Estimates for ideal, clean interfaces

Formula	Method	Remark	Work of separation (WoS) [J/m²]
Sn (100) (I4_1/amd) on a CuBSe2 (110) (I-42d) substrate	ML-r2SCAN+rVV10	this method failed a lab check: work of separation	0.48
SiO2 (001) (P4_12_12) on a ZnAl2S4 (100) (Fd-3m) substrate	ML-r2SCAN+rVV10	-	2.43
Bi2Te2S (0001) (R-3m) on a BiI3 (0001) (R-3) substrate	ML-r2SCAN+rVV10	-	0.24
Ca (111) (Fm-3m) on a Ti2N (110) (P4_2/mnm) substrate	ML-r2SCAN+rVV10	-	1.76